ML-r²SCAN gives Sr2TmTaO6 [P21/c] (remark: 4f levels left out) an estimated energy band gap of 4.45 eV.

ML-r²SCAN predicts that monoclinic ZnK2SiTe3Se [No. 4] has a r2SCAN electronic dielectric constant of 5.26.

ML-r²SCAN with HSE06 band edges predicts that Ti2Pd on Si(111), with segregated In (remark: this method failed a lab check) has a φBn of 0.38 eV.

ML-r²SCAN gives a (120)-oriented orthorhombic AlGaCdSiN4 surface [No. 17] an ionization potential (IP) of 5.25 eV.

ML-r²SCAN predicts that La2Al5Zn5 [Pmmm] has an estimated energy band gap of 0.00 eV.

ML-r²SCAN+rVV10 predicts that tetragonal CrZnMg2N4 [No. 121] (temperature: 300) has a r2SCAN-BTE orientationally averaged lattice thermal conductivity at 300 K in the isotopically pure limit of 30.4 W/(m·K).

ML-r²SCAN gives Te12S88 glass (remark: a learned potential made the glass) a dielectric constant κ (static) of 6.92.

ML-r²SCAN+rVV10 with HSE06 band edges gives a substitutional N impurity at the Se site in rhombohedral LaSrAsSe [No. 160] (optimal growth conditions for forming the defect) (remark: further charges may be stable) a formation energy for EF in the middle of the band gap of 1.07 eV.

ML-r²SCAN predicts that a (001)-oriented tetragonal K2BaGeS4 surface [No. 121] has an ionization potential (IP) of 4.40 eV.

an ML model of the study of adsorption in HSE06+D4 (starting from r²SCAN's structures) predicts that the (100) surface of Y2Zr2O7 [C2/m] has an E_ads(S) from HSE06+D4 of 0.75 eV.

ML-r²SCAN predicts that a neutral O vacancy in rhombohedral Zr16Pb15AgO48 [No. 146] (at the O-rich extreme) has a formation energy of 1.17 eV.

ML-r²SCAN gives SrGe6 [Cmcm] an intrinsic resistivity at 300 K of 36.3 μΩ·cm.

ML-r²SCAN gives the Tl3Ni–a-HfO2 interface, with 4.5 O/nm² at the interface (remark: a learned potential made the glass) an unrelaxed work of adhesion of 1.95 J/m^2.

ML-r²SCAN gives a (011)-oriented orthorhombic Pt2Ca2Sb surface [No. 71] a surface energy per unit area of 0.88 J/m^2.

ML-r²SCAN gives Ca3Ge9B36N [R3m] a formation enthalpy of -0.21 eV per atom.

ML-r²SCAN gives monoclinic TiGa4TlSc3ZnO15 [No. 5] a r2SCAN electronic dielectric constant of 4.38.

ML-r²SCAN gives amorphous Si67Y19Ti14 oxide (remark: a learned potential made the glass) a dielectric constant κ (static) of 7.6.

ML-r²SCAN+rVV10 gives orthorhombic LaCl2Br [No. 63] a r2SCAN-BTE orientationally averaged lattice thermal conductivity at 300 K in the isotopically pure limit of 2.44 W/(m·K).

ML-r²SCAN+rVV10 with HSE06 band edges gives a trigonal BaZnO2(0001)/cubic BP(111)A stack, fit 2 a valence band offset ΔEv (positive if lower in the substrate) of -2.42 eV.

ML-HSE06 predicts that a substitutional Al impurity at the Hf site in triclinic Hf3Y4O12 [No. 2] (remark: further charges may be stable) has a charge-state transition level (0/-1) referenced to the VBM of 1.15 eV.

ML-r²SCAN+rVV10 predicts that Nb(110) on TaN-terminated ε-Fe2N-type Ta2N(11−21) (remark: this method failed a lab check) has a reversible work per unit area to separate the interface into two free surfaces of 4.26 J/m^2.

ML-r²SCAN gives cubic AlBe4Cu [No. 216] an unscreened plasma frequency of 5.60 eV.

an ML model of a dielectric-dependent hybrid + spin-orbit coupling predicts that the junction between β-Al1.25In0.25Ga0.5O3 and β-(In0.125Ga0.875)2O3 grown on β-Al0.25In0.25Ga1.5O3(010) (remark: this method failed a lab check) has a conduction band offset ΔEc (positive if lower in the first layer) of -0.94 eV.

ML-r²SCAN+rVV10 predicts that cubic BaSe(100)/hexagonal LaSeF(0001) (remark: this method failed a lab check) has a work per unit area to separate the interface into two free surfaces of 0.80 J/m^2.